Estimated by a model fitted to DFT

bulk 2H-MoS2, +2 state of interstitial Ta atoms by estimated r2SCAN => long-range migration barrier 1.52 eV